formula	space group	theory	result
TlNbB2O6	Pna21, No. 33	ML-DFT-r2SCAN	splitting between the lowest and second-lowest conduction bands 0.00 eV
Rh7InTe2	I4/mmm, No. 139	ML-DFT-r2SCAN	solar absorptance at zero transmittance 33.8 %
K4UCl7	C2/m, No. 12	ML-r2SCAN+U	E(VB) − E(VB−1) in the spin channel of the valence-band maximum 0.004 eV
MgPd2P2	I4/mmm, No. 139	ML-DFT-r2SCAN	vibrational contribution to the free energy at 100 K 30.0 meV/atom